{"compound": "GaK2TaN4(0001)", "space_group": "P6_3/mmc", "method": "ML-DFT-PBEsol", "work function [eV]": 2.29}
{"compound": "Ti7C6(11-2)", "space_group": "P-1", "method": "ML-DFT-r2SCAN", "work function [eV]": 4.00}